compound	space group	method	result
PbF₂(111) grown on BaO(100)	-	ML-r²SCAN+rVV10	shortest distance across the interface 2.39 Å
BaSrCuMoO6	Cm	ML-HSE06 hybrid DFT	optical anisotropy Δn 0.105
tetragonal Au1 Nb1 Ni1 Ta2 V7	P4/mmm	ML-r2SCAN meta-GGA	Q_LSP (−ε′/ε″) at 633 nm 0.16
triclinic Ga7 O24 Pb6 Sc1	P-1	ML-r²SCAN + SOC	spin-orbit-induced spin splitting in the conduction band 0.0 meV